Rough figures, taken from calculations and perturbed at random

Within approximate hybrid DFT (HSE06), C on Si's site next to interstitial K in α-quartz SiO2 (space group P3221) is found to have an E_c − ε(+/0) of 2.44 eV.
A vacant Al site next to a Zn-on-Al substitution in alpha-alumina (space group R-3c, No. 167) was studied in approximate hybrid DFT (HSE06) (remark: Zn_Al–v_Al(+1) can rearrange into a lower defect; Zn_Al–v_Al(0) can rearrange into a lower defect; Zn_Al–v_Al can rearrange into a lower defect), where its E_c − ε(+/0) equals 6.48 eV.
A vacant O site in baddeleyite (zirconia) was studied in approximate hybrid DFT (HSE06), where its E_c − ε(2+/+) equals 1.83 eV.
Within approximate hybrid DFT (HSE06), a N-on-O substitution next to a N-on-O substitution in magnesium oxide (space group Fm-3m, No. 225) is found to have an E_c − ε(−/2−) of 3.19 eV.
A substitutional C impurity next to a substitutional C impurity in diamond-cubic germanium (space group Fd-3m, No. 227) was studied in approximate hybrid DFT (HSE06), where its E_c − ε(2−/3−) equals -0.32 eV.
A Ca-on-Ga substitution next to a Be-on-Ga substitution in β-gallium oxide was studied in approximate hybrid DFT (HSE06) (remark: the host may rearrange around Be_Ga–Ca_Ga(+1)), where its E_c − ε(+/0) equals 4.13 eV.
An interstitial N atom next to a S-on-O substitution in monoclinic hafnium oxide (space group P21/c, No. 14) was studied in approximate hybrid DFT (HSE06) (remark: S_O–N_i(-1) can rearrange into a lower defect; S_O–N_i(-3) may not be converged; S_O–N_i can rearrange into a lower defect; a level of S_O–N_i may be missing), where its E_c − ε(−/3−) equals 2.56 eV.
A germanium divacancy in zincblende Si0.5Ge0.5 (space group F-43m, No. 216) (atomically ordered alloy) was studied in approximate hybrid DFT (HSE06) (remark: v_Ge–v_Ge(0) can rearrange into a lower defect; v_Ge–v_Ge(-1) can rearrange into a lower defect), where its E_c − ε(0/−) equals 0.54 eV.